ML-r2SCAN predicts that SrIrCu (P4/nmm, no. 129) has a cohesive energy of 4.40 eV/atom.
ML-r2SCAN predicts that GeBiFeAl2 (P4/mmm) has a cohesive energy of 3.48 eV/atom.
ML-r2SCAN+rVV10 gives thorium diselenide (P42/nmc, no. 137) a cohesive energy of 6.00 eV/atom.
ML-r2SCAN gives Cd3Ga2As2Se2S (Pmn21, no. 31) a cohesive energy of 2.86 eV/atom.